Predictions of a model fitted to DFT for possibly hypothetical materials (not calculations).

| compound | symmetry | system | method | remark | result |
|---|---|---|---|---|---|
| Ir(111)–1L ZrNCl interface | - | - | ML-r2SCAN+rVV10 with HSE06 band edges | this method failed a lab check | electron barrier 0.53 eV |
| Ir2ICl5 | No. 59 | - | ML-HSE06 | - | estimated band gap 2.23 eV |
| AgBiW2O8 | C2/m | Ag migration by the interstitial mechanism, charge: 1, path: the easiest | ML-HSE06 on a learned potential's paths | - | migration barrier 0.93 eV |
| TaCo2 | No. 141 | (100) face | ML-r²SCAN | - | work function 4.42 eV |
| Pm-3m SrTiO3(100)/Pm-3m BaSnO3(100) interface | - | - | ML-r2SCAN+rVV10 | this method failed a lab check | work of separation 2.87 J/m² |
| Sc3In on Si(001) | - | - | ML-r²SCAN | - | interface energy -0.69 J/m² |
| Ca5Al2As6 | Pbam | - | ML-r²SCAN | - | electron effective mass 0.38 electron masses |
| Ga(010) on ZnAl2O4(001) (spinel structure) | - | - | ML-r2SCAN+rVV10 | this method failed a lab check | work of separation 0.63 J/m² |
| Na2HgO2 | No. 139 | sulfur-for-oxygen substitution (S_O) | ML-r2SCAN with HSE06 band edges | further charges may be stable | transition level above valence band (0/-1) 3.27 eV |
| Ca4ScSn3 | No. 140 | - | ML-r²SCAN | - | phonon-limited resistivity at 300 K 129 μΩ cm |
| RbBi2 | No. 227 | - | ML-r2SCAN+rVV10 | - | formation energy -0.34 eV per atom |
| Pnma NaMgF3(001)/Fd-3m C(110) stack, coincidence cell 2 | - | - | ML-r2SCAN+rVV10 with HSE06 band edges | - | valence offset (film less substrate) -4.22 eV |
| Ga3Tl/a-HfO2 interface | - | - | ML-r²SCAN | a learned potential made the glass; this method failed a lab check | effective work function 3.86 eV |
| a-Sb0.26Se0.14S0.6 | - | - | an ML model of a learned potential | - | density 3.78 g/cm³ |
| Ca6Sn2NF | No. 225 | T = 300 K | ML-r²SCAN | - | isotopically pure lattice thermal conductivity 3.6 W/(m K) |
| CuPd(110)/TiO2-terminated BaTiO3(001) interface | - | - | ML-r2SCAN+rVV10 | this method failed a lab check | work of separation 1.48 J/m² |